About these data: all values are estimated by a machine-learned model of the named method and are neither calculated nor measured. Some random noise has been added.

Entry for the Pd(001)/delafossite-structured PtCoO2(11-20) interface with 2.3e14 atoms/cm² of H (remark: not checked against measurements): estimated r2SCAN meta-GGA separation energy per unit area (after relaxation, impurity kept on the side that minimizes the energy) = 1.9 J m-2.
Checked the estimated HSE06 hybrid DFT cumulative binding energy for the Al3BiV complex in diamond cubic Si (remark: all defects neutral) and got 5.3 eV.
The estimated HSE06 hybrid DFT binding energy for neutral defects (> 0 is attractive) for the complex formed by a nickel-on-gallium substitution and a vanadium-on-gallium substitution in gallium nitride is about 1.7 eV.
Our estimated r2SCAN meta-GGA estimate of the relaxed separation work for the Pd(001)/BaO-terminated cubic perovskite-structured BaTiO3(001) interface after the addition of Mn at an areal density of 5.0 nm^-2 (remark: not checked against measurements) is 1.0 J m-2.
Turning to the vacancy-centred Te2V cluster in diamond cubic silicon (Fd-3m, No. 227) with a single Ag interstitial attached (remark: all defects neutral), the estimated HSE06 hybrid DFT binding energy of the added interstitial amounts to 2.87 eV.
The estimated HSE06 hybrid DFT result for the binding energy (positive if they attract) (between neutral defects) of interstitial Na paired with interstitial Mn in tetragonal SnO is -0.2 eV.
Our estimated r2SCAN+rVV10 estimate of the relaxed film-substrate work of separation for Rh(111) in contact with fluorite-structured ThO2(111) across an interface containing a sheet density of 9.2e14 O atoms per cm² (remark: this method failed a lab check: a work of adhesion's change between two substrates) is 1.0 J m-2.
Result for a nearest-neighbor Br_O–Cr_i pair in m-hafnium dioxide, estimated HSE06 hybrid DFT level, E_bind (neutral defects, energy released on pairing): -0.5 eV.
We report the estimated r2SCAN meta-GGA segregation energy (final minus initial energy as the dopant leaves the semiconductor interior for the best interface site) for the W_i defect sitting between the MoAl5 film and the Si(111) surface (remark: an idealized interface) as -2.7 eV.
Method: estimated r2SCAN+rVV10; property: relaxed interfacial work of separation; structure: a film of Co(0001) on N-terminated δ-MoN-structured MoN(11-20) with 3.6e14 atoms/cm² of Cr at the interface (remark: this method has passed no lab check, and failed one on pairs that react); value: 2.47 J m-2.
The table lists the estimated HSE06 hybrid DFT neutral-state binding energy for N at a site normally held by S and substitutional Zn on the W site in adjacent positions in the 1L WS2 lattice as 1.01 eV.
At the estimated HSE06 hybrid DFT level, the binding energy (positive if they attract) (between neutral defects) for an indium-on-zirconium substitution adjacent to interstitial iron ($\mathrm{In_{Zr}}$–$\mathrm{Fe_{i}}$) in ordered Hf$_{0.5}$Zr$_{0.5}$O$_{2}$ (Pc, ordered arrangement of the alloy atoms) is 5.1 eV.
Within estimated r2SCAN meta-GGA, the relaxed adhesion energy (work per area to split the interface, minimized over which surface keeps the impurity) for a layer of Pb(111) on a substrate of Zr-terminated 211 MAX-structured Zr2SnC(0001) with 4.4 Mn atoms per square nanometre sandwiched between them (remark: not checked against measurements) comes to 2.2 J m-2.
With the estimated r2SCAN meta-GGA functional, the bulk-to-interface transfer energy (dopant energy at the best interface site minus that in the semiconductor) for Sn on the Si sublattice at the buried interface of a-HfO1.22N0.52-covered SiGe(001) (remark: an idealized interface; a learned potential made the glass) works out to about -0.5 eV.
For an extra Pd atom between lattice sites located at the Si(001)/a-Al0.6Si0.4O1.7 boundary (remark: an idealized interface; a learned potential made the glass), the segregation energy (final minus initial energy as the dopant leaves the semiconductor interior for the best interface site) at the estimated r2SCAN meta-GGA level of theory is -0.4 eV.
This section concerns V(110)/lithium niobate-structured LiTaO3(10-10) with 13.5 O atoms per square nanometre between film and substrate (remark: not checked against measurements), whose relaxed separation work in estimated r2SCAN meta-GGA is 0.6 J m-2.
